Surrogate-model predictions for known or invented materials (not calculations)

Within ML-r2SCAN with HSE06's shift, B0.48Ba0.27Bi0.14Si0.11O1.42 glass (remark: a learned potential made the glass; this method failed a lab check) is found to have an estimated Tauc bandgap Eg of 4.48 eV.

Within ML-r2SCAN with HSE06's shift, silicon scandium calcium oxynitride glass (Sc/(Si+Sc+Ca) = 0.15, Ca/(Si+Sc+Ca) = 0.04, N/(N+O) = 0.58) (remark: a learned potential made the glass; this method failed a lab check) is found to have an estimated Tauc bandgap Eg of 4.42 eV.

Within ML-r2SCAN with HSE06's shift, silicon lanthanum boron oxynitride glass (La/(Si+La+B) = 0.3, B/(Si+La+B) = 0.12, N/(N+O) = 0.5) (remark: a learned potential made the glass; this method failed a lab check) is found to have an estimated Tauc bandgap Eg of 4.39 eV.

Within ML-r2SCAN with HSE06's shift, amorphous Hf44Co40Y16 oxide (remark: a learned potential made the glass; this method failed a lab check) is found to have an estimated Tauc bandgap Eg of 4.18 eV.

Within ML-r2SCAN with HSE06's shift, Ge0.77Zn0.23O1.77 glass (remark: a learned potential made the glass; this method failed a lab check) is found to have an estimated Tauc bandgap Eg of 3.93 eV.

Within ML-r2SCAN with HSE06's shift, silicon calcium oxynitride glass (Ca/(Si+Ca) = 0.15, N/(N+O) = 0.55) (remark: a learned potential made the glass; this method failed a lab check) is found to have an estimated Tauc bandgap Eg of 5.04 eV.

Within ML-r2SCAN with HSE06's shift, amorphous Al68Ti19P7B6 oxide (remark: a learned potential made the glass; this method failed a lab check) is found to have an estimated Tauc bandgap Eg of 4.36 eV.

Within ML-r2SCAN with HSE06's shift, amorphous Ta57Ba43 oxide (remark: a learned potential made the glass; this method failed a lab check) is found to have an estimated Tauc bandgap Eg of 5.21 eV.

Si0.49La0.39Ca0.12O1.69 glass was studied in ML-r2SCAN with HSE06's shift (remark: a learned potential made the glass; this method failed a lab check), where its estimated Tauc bandgap Eg equals 6.28 eV.

Within ML-r2SCAN with HSE06's shift, amorphous Ba61Ti39 oxide (remark: a learned potential made the glass; this method failed a lab check) is found to have an estimated Tauc bandgap Eg of 4.75 eV.

Se0.47Ge0.19As0.18Te0.16 glass was studied in ML-r2SCAN with HSE06's shift (remark: a learned potential made the glass; this method failed a lab check), where its estimated Tauc bandgap Eg equals 1.26 eV.

Within ML-r2SCAN with HSE06's shift, silicon aluminum strontium oxynitride glass (Al/(Si+Al+Sr) = 0.17, Sr/(Si+Al+Sr) = 0.1, N/(N+O) = 0.21) (remark: a learned potential made the glass; this method failed a lab check) is found to have an estimated Tauc bandgap Eg of 5.74 eV.

Within ML-r2SCAN with HSE06's shift, Se0.69Ga0.25S0.06 glass (remark: a learned potential made the glass; this method failed a lab check) is found to have an estimated Tauc bandgap Eg of 1.36 eV.

Within ML-r2SCAN with HSE06's shift, W0.5Te0.5O2.5 glass (remark: a learned potential made the glass; this method failed a lab check) is found to have an estimated Tauc bandgap Eg of 3.63 eV.

aluminum zirconium hafnium oxynitride glass (Zr/(Al+Zr+Hf) = 0.34, Hf/(Al+Zr+Hf) = 0.22, N/(N+O) = 0.21) was studied in ML-r2SCAN with HSE06's shift (remark: a learned potential made the glass; this method failed a lab check), where its estimated Tauc bandgap Eg equals 3.98 eV.

Within ML-r2SCAN with HSE06's shift, Si0.29Li0.28Mg0.27B0.16O1.23 glass (remark: a learned potential made the glass; this method failed a lab check) is found to have an estimated Tauc bandgap Eg of 6.11 eV.